cubic ScBO3 (#220), temp. 300 K | ML-r2SCAN meta-GGA | heat capacity weighted anharmonic linewidth percent of frequency: 1.50
trigonal ScO(OH) (#164), temp. 300 K | ML-r2SCAN+U | heat capacity weighted anharmonic linewidth percent of frequency: 3.53
Ca3MgPtO6 (R-3c), at 300 K | ML-r2SCAN meta-GGA | heat capacity weighted anharmonic linewidth percent of frequency: 2.37
orthorhombic KSrV2O6Cl (#71), temp. 300 K | ML-r2SCAN meta-GGA | heat capacity weighted anharmonic linewidth percent of frequency: 4.84